Compound & Space group & Case & Method & Result \\
\hline
NZr4S8 & R-3m & (0001) surface & an ML model of the study of adsorption in HSE06+D4 (starting from r2SCAN's structures) & energy change on hydrogen adsorption using the HSE06 hybrid functional with Grimme's D4 dispersion -0.67 eV \\
Rh4 Sb1 Sn3 & Pm, monoclinic & (110) surface plane & ML-RPBE & RPBE-calculated adsorption energy E_ads for CO -1.40 eV \\
Ca2 Rh1 & R-3m, rhombohedral & (10-17) surface plane & ML-r2SCAN meta-GGA & r²SCAN adsorption energy of H -0.80 eV \\
Al2 Si1 Zr1 & P4₂/mmc, tetragonal & (001) surface plane & ML-RPBE & RPBE-calculated adsorption energy E_ads for OH -0.86 eV \\
Al1 Pd8 V2 & C2/m, monoclinic & (100) surface plane & ML-RPBE & ΔE_H (RPBE) -0.26 eV \\
Pr5 Sn4 & Pnma, orthorhombic & (100) surface plane & ML-r2SCAN meta-GGA & r²SCAN adsorption energy of S -3.31 eV \\
S1 Se2 Zr2 & C2/c, monoclinic & (111) surface plane & ML-RPBE & ΔE_H (RPBE) 0.10 eV \\
TiPt8 & I4/mmm & (114) surface & ML-RPBE & ΔE_H (RPBE) -0.38 eV \\
Au1 Ga2 Tb1 & Pc, monoclinic & (010) surface plane & an ML model of the study of adsorption in HSE06+D4 (starting from r2SCAN's structures) & OH adsorption energy (HSE06+D4) -1.61 eV \\
P2 Sr1 Zn2 & P-3m1, trigonal & (01-13) surface plane & an ML model of the study of adsorption in HSE06+D4 (starting from r2SCAN+rVV10's structures) & CO adsorption energy (HSE06+D4) -0.44 eV \\
Cu3 Pt5 & P4/mmm, tetragonal & (211) surface plane & ML-r2SCAN meta-GGA & r²SCAN adsorption energy of H -0.63 eV \\
Au1 Bi1 Te1 & C2/m, monoclinic & (001) surface plane & ML-r2SCAN meta-GGA & r²SCAN adsorption energy of O 1.49 eV \\
Ga1 La1 O6 Y2 & Cc, monoclinic & (010) surface plane & an ML model of the study of adsorption in HSE06 (starting from r2SCAN's structures) & adsorption energy E_ads of CO calculated with the HSE06 hybrid functional -0.57 eV \\
FeZnGe4 & I4/mcm & (312) surface & ML-r2SCAN meta-GGA & r²SCAN adsorption energy of O 0.01 eV \\
Lu6Zr10Tl5B9 & I4/mmm & (103) surface & an ML model of the study of adsorption in HSE06 (starting from r2SCAN+rVV10's structures) & HSE06 adsorption energy of O -3.17 eV \\
Ge1 La4 S2 & Cmcm, orthorhombic & (111) surface plane & ML-r2SCAN meta-GGA & r²SCAN adsorption energy of H -1.10 eV \\